Compound & Space group & Theory & Result \\
\hline
Ba5Ga2Te & I4/mcm & ML-r²SCAN & average sound velocity 1.7 km/s \\
RaPdS3 & C2221, No. 20 & ML-r2SCAN + spin-orbit coupling & conduction-band spin splitting 1 meV \\
Nb4ZrNi & P4/mmm, No. 123 & ML-r²SCAN & Poisson ratio 0.37 \\
ScCu & Cmcm, No. 63 & ML-r²SCAN & reflection dip wavelength λ_dip 421 nm \\
BaScAl3O7 & Cmm2 & ML-r2SCAN shifted to the HSE06 gap & photon energy at which the direct absorption coefficient reaches 1 μm⁻¹ 6.4 eV \\
Na4TiSe4 & I-42m, No. 121 & ML-r²SCAN & electron effective mass along c 4 m0 \\
Sc5Zn2Sr4 & Pbam, No. 55 & ML-r²SCAN & atomization energy per atom with SOC 2.8 eV atom⁻¹ \\
C3H7YN8 & P-1, No. 2 & ML-r2SCAN+rVV10 shifted to the HSE06 gap & long-wavelength refractive index 1.8 \\